Machine-learning estimates, not calculations

Crystal	Symmetry	System	Method	Remark	Result
monoclinic HfO2	P21/c	Li on Hf's site next to Sr on Hf's site	ML-estimated DFT-HSE06	-	pair binding energy for neutral pair from neutral constituents (energy cost of separating the pair) 1.71 eV
4H-SiC	P63mc	O on C's site next to Ti on C's site	ML-predicted DFT-HSE06	-	pair binding energy for O_C²⁺ + Ti_C⁰ -> (O_C–Ti_C)²⁺ (energy cost of separating the pair) 0.72 eV
fluorite calcium fluoride	-	defect pair of an interstitial vanadium atom and an Y atom occupying a Ca lattice site	ML-predicted DFT-HSE06	shallow levels aren't counted	(3+/2+) defect level above the top of the valence band 4.73 eV
GaN (gallium(III) nitride)	-	Zn–Si complex (Zn_Ga–Si_N)	ML-DFT-HSE06	-	pair binding energy for Si_N³⁺ + Zn_Ga⁰ + h⁺ -> (Si_N–Zn_Ga)⁴⁺ (energy cost of separating the pair) 4.18 eV
zinc-blende boron nitride	F4̄3m	interstitial Cr (Crᵢ) diffusion, net charge 0	estimated DFT-HSE06	-	migration barrier 1.5 eV
AlN (aluminum nitride)	-	La–In complex (La_Al–In_Al)	estimated DFT-HSE06	shallow levels aren't counted	(+/0) defect level below the bottom of the conduction band 5.05 eV
CuAu-type InGaAs₂	-	W–Sr complex (W_Ga–Sr_In), ordered alloy structure	ML-estimated DFT-HSE06	-	pair binding energy for Sr_In⁻ + W_Ga²⁺ -> (Sr_In–W_Ga)⁺ (energy cost of separating the pair) 0.48 eV
Si (silicon)	-	Mn–Se complex (Mnᵢ–Se_Si)	surrogate DFT-HSE06	-	pair binding energy for neutral pair from neutral constituents (energy cost of separating the pair) 1.05 eV
cubic boron arsenide	F4̄3m	Sn–N complex (Sn_B–N_As)	ML-DFT-HSE06	-	pair binding energy for N_As⁰ + Sn_B⁺ -> (N_As–Sn_B)⁺ (energy cost of separating the pair) 0.8 eV
zircon-type ZrSiO₄	-	Fe–Te complex (Feᵢ–Te_O)	ML-DFT-HSE06	shallow levels aren't counted	(3+/2+) defect level below the bottom of the conduction band 5 eV
α-quartz SiO2	P3221	Be on Si's site next to Mg on Si's site	estimated DFT-HSE06	-	pair binding energy for Be_Si⁰ + Mg_Si⁰ -> (Be_Si–Mg_Si)⁰ (energy cost of separating the pair) 3 eV
beta-gallium(III) oxide	-	Na–Zn complex (Naᵢ–Zn_Ga)	surrogate DFT-HSE06	shallow levels aren't counted	(2+/+) defect level above the top of the valence band 0.35 eV